ML estimates for known or invented materials:

ML-r2SCAN+rVV10 run on amorphous Si-Sr-O-N (cation ratio Si:Sr = 60:40, N/(N+O) = 0.44) (remark: a learned potential made the glass) finished: density = 3.6 g/cm³
ML-r2SCAN meta-GGA run on intermetallic Y2Pt4AgGa3 in P-4m2 finished: formation energy = -0.9 eV/atom
ML-r2SCAN meta-GGA run on Ag1 S1 Se2(021) slab in P21/c finished: surface energy = 0.2 J/m2
ML-r2SCANh run on Be4MoN4 in P63mc finished: static dielectric constant = 13
ML-RPBE run on TaPd2Se4 in Pnma, (100) surface finished: surface energy = 0.1 J/m2
ML-r2SCAN meta-GGA run on Hf4Ni2As3 (hafnium nickel arsenide) in P-3m1 finished: bulk modulus = 153 GPa
ML-r2SCAN meta-GGA run on PdTe on a GaN (0001) substrate finished: interface energy = 1.4 J/m²
ML-r2SCAN with HSE06 band edges run on C2 N2 Se2 Sr1 in C2/c, Se-site F (FSe) (remark: further charges may be stable) finished: transition level above valence band (0/-1) = 1.4 eV